Values estimated by a neural network for materials that may not exist:

## Sr₂InO₂(AlO₃) (C2/c), temperature: 300
ML-r²SCAN results
Tr(κ_L)/3 of the isotopically pure material at room temperature (BTE, r2SCAN functional): 2.43 W m-1 K-1

## ZnNiInO₄ (C2/c), T = 300 K
ML-r2SCAN+U results
isotopically pure lattice thermal conductivity: 16.9 W m-1 K-1

## Na₂ZnSiS₄ (C2/c), temperature: 300
ML-r²SCAN results
Tr(κ_L)/3 of the isotopically pure material at room temperature (BTE, r2SCAN functional): 0.71 W m-1 K-1

## Ba₂SrSi₆S₁₂N₂ (P1̄), T = 300 K
ML-r²SCAN results
isotopically pure lattice thermal conductivity: 1.04 W m-1 K-1

## Zr2ON2 (Pnma), at 300 K
ML-r²SCAN results
isotopically pure lattice thermal conductivity: 9.2 W m-1 K-1

## BaSrTi₂Te₂O₁₂ (P3̄)
ML-r²SCAN results
Tr(κ_L)/3 of the isotopically pure material at room temperature (BTE, r2SCAN functional): 3.5 W m-1 K-1

## MgAl₂SiN₄ (Pmn2₁), temperature: 300
ML-r²SCAN results
Tr(κ_L)/3 of the isotopically pure material at room temperature (BTE, r2SCAN functional): 109 W m-1 K-1

## NaBaInTeO₆ (P6̄c2)
ML-r²SCAN results
Tr(κ_L)/3 of the isotopically pure material at room temperature (BTE, r2SCAN functional): 3.5 W m-1 K-1

## Ta4Ti4Sb2O21 (C2), at 300 K
ML-r²SCAN results
isotopically pure lattice thermal conductivity: 2.17 W m-1 K-1

## Ga6Ag2GeTeS7 (C2), at 300 K
ML-r2SCAN+rVV10 results
isotopically pure lattice thermal conductivity: 1.74 W m-1 K-1

## Ca₃MoO₆ (R3)
ML-r²SCAN results
Tr(κ_L)/3 of the isotopically pure material at room temperature (BTE, r2SCAN functional): 5.3 W m-1 K-1

## Fe₉Si₁₂B₃O₄₀NH₈ (Cm), T = 300 K
ML-r2SCAN+U results
isotopically pure lattice thermal conductivity: 3.8 W m-1 K-1

## Tb₃AlSe₆ (Cmc2₁)
ML-r2SCAN+rVV10 results
Tr(κ_L)/3 of the isotopically pure material at room temperature (BTE, r2SCAN functional): 2.35 W m-1 K-1

## SbOF (P41), temperature: 300
ML-r²SCAN results
Tr(κ_L)/3 of the isotopically pure material at room temperature (BTE, r2SCAN functional): 1.27 W m-1 K-1

## CrO3 (Pc), temperature: 300
ML-r²SCAN results
Tr(κ_L)/3 of the isotopically pure material at room temperature (BTE, r2SCAN functional): 1.79 W m-1 K-1

## Cu2Ti3O8 (C2/m), at 300 K
ML-r²SCAN results
isotopically pure lattice thermal conductivity: 3.4 W m-1 K-1

## MgGa₂PbN₄ (I4̄2m), T = 300 K
ML-r²SCAN results
isotopically pure lattice thermal conductivity: 46 W m-1 K-1

## La₄Y₃GaO₁₆ (Amm2), T = 300 K
ML-r²SCAN results
isotopically pure lattice thermal conductivity: 4.9 W m-1 K-1

## ZnHf(BO3)2 (R-3), at 300 K
ML-r²SCAN results
isotopically pure lattice thermal conductivity: 6.0 W m-1 K-1

## Ca₂GeS₄ (P2₁), T = 300 K
ML-r²SCAN results
isotopically pure lattice thermal conductivity: 0.89 W m-1 K-1

## KNaAl2H4 (Cmcm), at 300 K
ML-r²SCAN results
isotopically pure lattice thermal conductivity: 2.12 W m-1 K-1

## K2MnSe2 (Ibam), at 300 K
ML-r2SCAN+rVV10 results
isotopically pure lattice thermal conductivity: 1.42 W m-1 K-1

## V₄SiPo₂Bi₈Te₈Se₁₀ (R3m)
ML-r2SCAN+rVV10 results
Tr(κ_L)/3 of the isotopically pure material at room temperature (BTE, r2SCAN functional): 1.38 W m-1 K-1

## KBaSb (P-62m)
ML-r2SCAN+rVV10 results
Tr(κ_L)/3 of the isotopically pure material at room temperature (BTE, r2SCAN functional): 1.17 W m-1 K-1

## CaNi₂O₃ (Immm)
ML-r²SCAN results
Tr(κ_L)/3 of the isotopically pure material at room temperature (BTE, r2SCAN functional): 11.8 W m-1 K-1

## BaMg7Be8Te16 (P3m1), at 300 K
ML-r2SCAN+rVV10 results
isotopically pure lattice thermal conductivity: 5.6 W m-1 K-1

## magnesium thioaluminate (I4̄m2)
ML-r2SCAN+rVV10 results
Tr(κ_L)/3 of the isotopically pure material at room temperature (BTE, r2SCAN functional): 19.0 W m-1 K-1

## Tl₂HgSnS₄ (I4̄2m)
ML-r²SCAN results
Tr(κ_L)/3 of the isotopically pure material at room temperature (BTE, r2SCAN functional): 0.47 W m-1 K-1

## CaLu₈Mg₃S₁₆ (I4mm), T = 300 K
ML-r²SCAN results
isotopically pure lattice thermal conductivity: 5.8 W m-1 K-1

## BaAgPS₄ (I4̄), temperature: 300
ML-r2SCAN+rVV10 results
Tr(κ_L)/3 of the isotopically pure material at room temperature (BTE, r2SCAN functional): 0.53 W m-1 K-1

## Er₃OS₂F₃ (Cc), T = 300 K
ML-r²SCAN results
isotopically pure lattice thermal conductivity: 2.96 W m-1 K-1

## HgCd2Te3 (Cc)
ML-r2SCAN+rVV10 results
Tr(κ_L)/3 of the isotopically pure material at room temperature (BTE, r2SCAN functional): 0.86 W m-1 K-1